These calculated values have been blurred a little, so none is exact.

The short answer is that the approximate DFT-r2SCAN Gibbs free energy of grain boundary segregation for gold containing dissolved oxygen at 550 kelvin is about -0.64 eV.
In approximate r2SCAN+rVV10 with HSE06 band edges, the valence-band offset (film minus the substrate) associated with the cubic MgTe2 (100)/hexagonal GaN (10-10) interface is 1.29 eV.
As for O-site N paired with O-site N (N_{O}–N_{O}) in rhombohedral lanthanum aluminium oxide (#167), the (+/0) level's depth below the conduction band minimum with approximate DFT-HSE06 comes out at 3.1 eV.
If approximate DFT-HSE06 is used for Zn migration by the vacancy mechanism in GaP (F-43m, zinc-blende, on Ga's site, paired with a vacancy of Ga, charge -4) (remark: The guest and the vacancy have formal charges of one sign, so they may repel, and be kept together only by the definition), the resulting energy barrier for three-dimensional migration is about 2.0 eV.
